Compound, Symmetry, Theory, Remark, Result
Li3Ca6Sc2B3As3C37, P4mm, ML-r2SCAN, -, bulk modulus B 118 GPa
PbS(100) contacted by Ti3Al(20-21), -, ML-r2SCAN+rVV10 with HSE06 band edges, this method failed a lab check, n-type barrier height 0.04 eV
"a-SiTaYON (14.2 at.% Si, 11.8 at.% Ta, 7.8 at.% Y, 59.6 at.% O and 6.6 at.% N)", -, ML-r2SCAN, a learned potential made the glass, ΔE_form -2.93 eV/atom
"amorphous zinc indium aluminum niobium oxide (In/(Zn+In+Al+Nb) = 0.21, Al/(Zn+In+Al+Nb) = 0.17, Nb/(Zn+In+Al+Nb) = 0.12)", -, ML-r2SCAN, a learned potential made the glass, ε(0) 14.8
CoNa3F7, P1, ML-r2SCAN+U and HSE06, -, static dielectric constant 5.87
junction between InAlSb (43.75% In) and InP on GaSb(001), -, ML-HSE06 + spin-orbit coupling, this method failed a lab check, conduction band offset (InP relative to In0.4375Al0.5625Sb) -0.90 eV
crystalline In3Ir on a HfSiO4 substrate, -, ML-r2SCAN, a learned potential made the glass; this method failed a lab check, effective work function (EWF) 4.30 eV
Mg5Li3GeSb3(11-20) surface, R3m, an ML model of the study of adsorption in HSE06 (starting from r2SCAN's structures), -, energy of adsorption of OH from the Heyd–Scuseria–Ernzerhof (HSE06) functional -1.07 eV
"amorphous lanthanum bismuth hafnium oxide (Bi/(La+Bi+Hf) = 0.18, Hf/(La+Bi+Hf) = 0.05)", -, ML-r2SCAN with HSE06's shift, a learned potential made the glass; this method failed a lab check, predicted Tauc bandgap Eg 3.64 eV
C8H8ClNO(2 0 -3) surface, Cc, ML-r2SCAN, -, specific surface energy 0.08 J m-2
ordered CaAl0.5Ga1.5Pt2, P4mm, ML-r2SCAN, -, plasma frequency ωp 4.82 eV
WSi2(101) on MnS(100), -, ML-r2SCAN+rVV10, this method failed a lab check, interfacial work of separation 1.04 J m-2